Estimated by a model fitted to DFT

With surrogate HSE, we obtain for W on Ti's site next to interstitial H in rutile TiO2 [P42/mnm] a binding energy (positive if they attract) (W_Ti(0) + H_i(+1) → W_Ti–H_i(+1)) of 0.1 eV.